Surrogate-model predictions

* 4H-SiC, Cl_Si-Si_C pair: ML-HSE06 (remark: shallow levels aren't counted) energy of the 0/-1 transition above the valence band top 2.52 eV